Estimated by a model fitted to DFT

Task: estimate the surrogate r2SCAN+rVV10 result for Fd-3m Bi2Ru2O7(111) on Immm Li2PdO2(001) (remark: this method failed a lab check: work of separation).
Answer: ideal work of separation (W_sep) 1 J m⁻²

Q: What does surrogate r2SCAN+rVV10 give for a film of rutile RuO2(110) on orthorhombic VB(010)?
A: The ideal work of separation (W_sep) is 4.8 J m⁻².

Q: What does surrogate r2SCAN+rVV10 give for Fm-3m Cu(100) on R-3m Sr2NBr(0001) (remark: this method failed a lab check: work of separation)?
A: The ideal work of separation (W_sep) is 0.4 J m⁻².

Task: estimate the surrogate r2SCAN+rVV10 result for F-43m SiGe(110) on Pm-3m SrTiO3(110).
Answer: ideal work of separation (W_sep) 1.8 J m⁻²

Task: estimate the surrogate r2SCAN+rVV10 result for a film of fcc Al(100) on monoclinic NdS2(100) (remark: this method failed a lab check: work of separation).
Answer: ideal work of separation (W_sep) 1 J m⁻²

Task: estimate the surrogate r2SCAN+rVV10 result for a film of C15 NdPt2(111) on rhombohedral Bi2Se3(0001) (remark: this method failed a lab check: work of separation).
Answer: ideal work of separation (W_sep) 1.9 J m⁻²

Q: What does surrogate r2SCAN+rVV10 give for P63/mmc Pt2B(10-10) on P-3c1 Mg4Ta2O9(0001) (remark: this method failed a lab check: work of separation)?
A: The ideal work of separation (W_sep) is 1 J m⁻².

Q: What does surrogate r2SCAN+rVV10 give for a film of A15 Nb3Te(110) on fcc Ag(111)?
A: The ideal work of separation (W_sep) is 3 J m⁻².

Q: What does surrogate r2SCAN+rVV10 give for Fd-3m HfW2(111) on P63/m PrBr3(10-10) (remark: this method failed a lab check: work of separation)?
A: The ideal work of separation (W_sep) is 1 J m⁻².

Task: estimate the surrogate r2SCAN+rVV10 result for a film of orthorhombic Nb2C(100) on hexagonal Na3As(10-10) (remark: this method failed a lab check: work of separation).
Answer: ideal work of separation (W_sep) 1.3 J m⁻²

Q: What does surrogate r2SCAN+rVV10 give for I4/mmm TiAl3(001) on P4/mmm NbIr(101)?
A: The ideal work of separation (W_sep) is 4.1 J m⁻².

Task: estimate the surrogate r2SCAN+rVV10 result for Cmcm CaAg(001) on Pm-3m HoTl(110).
Answer: ideal work of separation (W_sep) 1.6 J m⁻²

Task: estimate the surrogate r2SCAN+rVV10 result for a film of L12 ThRh3(110) on tetragonal Ta2Ni(110).
Answer: ideal work of separation (W_sep) 5.8 J m⁻²

Q: What does surrogate r2SCAN+rVV10 give for a film of tetragonal PdHg(110) on cubic K2PtCl6(110) (remark: this method failed a lab check: work of separation)?
A: The ideal work of separation (W_sep) is 0.4 J m⁻².

Q: What does surrogate r2SCAN+rVV10 give for a film of trigonal Ta2C(0001) on 4H SiC(0001)A (remark: this method failed a lab check: work of separation)?
A: The ideal work of separation (W_sep) is 5.4 J m⁻².

Task: estimate the surrogate r2SCAN+rVV10 result for a film of cubic Ba3SnO(110) on cubic Nb3Sn(100).
Answer: ideal work of separation (W_sep) 1.4 J m⁻²